# ML estimates (not calculations)

[ML-r2SCAN meta-GGA] Ca-Mn-Ir compound CaMn2Ir2 (I4/mmm): room-temperature resistivity = 44.6 μΩ-cm
[ML-r2SCAN meta-GGA] a-ZrO2/Au3Ag interface (remark: a learned potential made the glass): work per unit area to separate the interface without relaxation = 0.57 J/m^2
[ML-r²SCAN+U] NiFe3O5F (C2): effective mass of a hole (m*h) = 2.30 m_e
[ML-r2SCAN meta-GGA] tantalum nickel sulfide Ta9Ni9S16 (P-42m): plasma frequency ωp = 0.98 eV
[ML-r2SCAN meta-GGA] tin nickel copper carbide Sn8Ni2CuC8 (Cmme): E_form = 0.17 eV/atom
[ML-DFT (PBEsol)] Hf6BC5 (C2/m), (11-2) surface: WF = 3.87 eV
[ML-r2SCAN meta-GGA] KThSi2Se6 (C2/m): r2SCAN high-frequency relative permittivity = 5.15
[ML-r²SCAN+U] olivine-type LiNiPO4, (101) surface: ionization potential (IP) = 5.79 eV
[ML-r2SCAN meta-GGA] gallium nitride (000-1) covered by trivanadium silicide: interfacial energy = 0.95 J/m^2
[ML-DFT (PBEsol)] LaScHf2ON3 (P4/nmm), (001) surface: surface energy = 0.83 J/m^2
[ML-r2SCAN meta-GGA] beryllium telluride (110) covered by lanthanum monosulfide: interfacial energy = -0.07 J/m^2
[ML-r2SCAN meta-GGA] c-BN(110) covered by PdSn4: interfacial energy = 3.46 J/m^2
[ML-r²SCAN with HSE06 band edges] gallium phosphide (001) covered by gold diantimonide (remark: this method failed a lab check): electron barrier height = 1.32 eV
[ML-r²SCAN+rVV10] VCu6TeS9 (P21/c): shear modulus = 19.7 GPa
[ML-r²SCAN+rVV10 with HSE06 band edges] zinc tungstate (010)/zinc cyanamide (110) junction: valence-band offset (ZnWO4 minus ZnCN2) = -1.19 eV
[ML-r2SCAN meta-GGA] Ti-Zn-Al compound Ti3Zn3Al8 (Immm): plasma frequency ωp = 2.90 eV
[ML-DFT (PBEsol)] Sc-V-Sn compound Sc3V2Sn3 (P63/mcm), (11-22) surface: WF = 3.90 eV
[ML-r²SCAN+rVV10] Nb37Sb20Se17S26 glass (remark: a learned potential made the glass): dens. = 5.72 g/cm3
[ML-r2SCAN meta-GGA] AgMg(SO4)2 (C2/m): CBM effective mass = 5.0 m_e
[ML-r²SCAN+U, with HSE06's ε∞] calcium manganese vanadium oxide Ca2MnVO4 (P2/m): static dielectric constant = 14.1
[ML-HSE06 hybrid DFT] Ag2CdO4 (I41/a), N on O's site (remark: further charges may be stable): (0/-1) CTL above the VBM = 2.08 eV
[ML-r²SCAN+rVV10] cobalt disilicide (110) on a scandium tantalate (010) substrate (remark: this method failed a lab check): work of separation (WoS) = 0.93 J/m^2
[ML-r2SCAN meta-GGA] lithium cobalt boride LiCoB4 (Pbam), (111) surface: surface energy = 2.00 J/m^2
[ML-r²SCAN+rVV10 with HSE06 band edges] lead chlorofluoride (001)/RbHoSe2(10-14) junction (remark: 4f levels left out): valence-band offset (PbClF minus RbHoSe2) = -2.49 eV
[ML-r²SCAN+rVV10] La2MgP6Ru6S7 (Pnma), (010) surface: ionization potential (IP) = 4.62 eV
[ML-r2SCAN meta-GGA] calcium lutetium sulfide CaLu2S4 (Pnma): r2SCAN high-frequency relative permittivity = 5.69
[ML-r2SCAN meta-GGA] Ca-La-Mg compound CaLa4Mg5 (P4/mmm): estimated band gap = 0.00 eV
[ML-r²SCAN+U] Ca5V10Sb4As6O50 (Fdd2): effective mass of a hole (m*h) = 15.3 m_e
[ML-r²SCAN with HSE06 band edges] aluminum arsenide AlAs (F-43m), Mg_Al center (remark: further charges may be stable): (0/-1) CTL above the VBM = 0.14 eV
[ML-HSE06+SOC] InxAl1−xP (x = 0.5625)/gallium arsenide interface grown on GaAs0.75Sb0.25(110) (remark: this method failed a lab check): conduction-band offset (GaAs minus In0.5625Al0.4375P) = -0.48 eV
[ML-r2SCAN meta-GGA] vanadium calcium boride V3CaB4 (P3m1): shear modulus = 127 GPa
[ML-r²SCAN+rVV10] palladium diselenide monolayer/zirconium silicon selenide interface: energy per unit area to separate the interface into unrelaxed slabs = 0.27 J/m^2